Estimates only: a machine-learned model predicted what each named method would give, and no value below is a calculation or measurement. Some random noise has been added.

The surrogate HSE06 prediction for the stepwise interstitial binding energy of the defect in Ge (Fd-3m) made by adding the Nb interstitial to a complex of one vacancy and two P on adjoining lattice sites (remark: all defects neutral) is 3.2 eV.
Within the surrogate HSE06 approximation, the binding energy (drop in energy from two distant neutral defects to one neutral pair) for the first-neighbour pair formed by the Na interstitial and Ta occupying one Ge site in germanium takes the value about 0.5 eV.
Evaluating the pair binding energy for a pair of adjacent defects in SiGe (F-43m) comprising Ni on the Si sublattice and a single W interstitial (remark: all defects neutral) with surrogate HSE06 gives about 2.3 eV.
The surrogate HSE06 total binding energy (energy released on assembling the neutral cluster from isolated neutral defects) for a vacancy decorated with two P and two In on adjacent substitutional sites in Si is 6.1 eV.
